Neural-network predictions for possibly hypothetical materials (not simulated directly).

With ML-r2SCAN+rVV10, we obtain for amorphous Hf16.5Y10.5Si8.1O64.9 (remark: a learned potential made the glass) an energy of formation from the elements of -3.60 eV/atom.
With ML-r2SCAN+rVV10, we obtain for amorphous Ga25.6Zn11Nb4.1O59.4 (remark: a learned potential made the glass) an energy of formation from the elements of -2.02 eV/atom.
Calculations on amorphous Bi25.3Zn18.3O56.3 with ML-r2SCAN+rVV10 (remark: a learned potential made the glass) yield an energy of formation from the elements of -1.34 eV/atom.
Calculations on amorphous FeSiP (atomic ratio Fe:Si:P = 49:23:28) with ML-r2SCAN meta-GGA (remark: a learned potential made the glass) yield an energy of formation from the elements of -0.11 eV/atom.
Calculations on FeNiB glass (atomic ratio Fe:Ni:B = 85:10:5) with ML-r2SCAN meta-GGA (remark: a learned potential made the glass) yield an energy of formation from the elements of 0.10 eV/atom.
Calculations on amorphous Ga47In38Mn15 oxide with ML-r2SCAN+rVV10 (remark: a learned potential made the glass) yield an energy of formation from the elements of -2.00 eV/atom.
Calculations on amorphous Si96Ni4 oxide with ML-r2SCAN+rVV10 (remark: a learned potential made the glass) yield an energy of formation from the elements of -2.96 eV/atom.
With ML-r2SCAN+rVV10, we obtain for amorphous Sn55Bi23In17Zn5 oxide (remark: a learned potential made the glass) an energy of formation from the elements of -1.71 eV/atom.